Machine-learning estimates, not calculations

## Si (silicon), Pd_Si–O_Si
estimated hybrid DFT (HSE06) results
binding energy (positive if they attract) (O_Si(0) + Pd_Si(-1) → O_Si–Pd_Si(-1)): 1.93 eV

## bixbyite indium oxide, O_i–v_In
ML-predicted hybrid DFT (HSE06) results
binding energy (positive if they attract) (between neutral defects): 1.52 eV

## theta-alumina, S_O–B_Al
ML-predicted hybrid DFT (HSE06) results
binding energy (positive if they attract) (B_Al(+1) + S_O(+2) → B_Al–S_O(+3)): 1.33 eV